Estimated by a model fitted to DFT

F-43m SiC(110) on P42/mnm FeGa3(101) was studied in ML-estimated r2SCAN+rVV10, where its work of separation per unit area equals 2.96 J m-2.

Within ML-estimated r2SCAN+rVV10, the Mo2B (001)/Rh (100) interface is found to have a work of separation per unit area of 6.28 J m-2.

Within ML-estimated r2SCAN+rVV10, the TiH2 (112)/cubic HfO2 (111) interface (remark: this method failed a lab check: work of separation) is found to have a work of separation per unit area of 1.7 J m-2.

Im-3m Cr(110) on Im-3m K(110) was studied in ML-estimated r2SCAN+rVV10, where its work of separation per unit area equals 0.95 J m-2.

Within ML-estimated r2SCAN+rVV10, the FeNi3 (110)/hexagonal MoTe2 (0001) interface (remark: this method failed a lab check: work of separation) is found to have a work of separation per unit area of 1.35 J m-2.

Within ML-estimated r2SCAN+rVV10, P63/mmc Os(10-11) on Pnma Ni2Si(100) is found to have a work of separation per unit area of 4.74 J m-2.

Fd-3m CoCr2O4(100) on Fm-3m Li2S(110) was studied in ML-estimated r2SCAN+rVV10, where its work of separation per unit area equals 1.68 J m-2.

Within ML-estimated r2SCAN+rVV10, P4/mbm Hf3Si2(100) on Fm-3m TaC(100) is found to have a work of separation per unit area of 2.83 J m-2.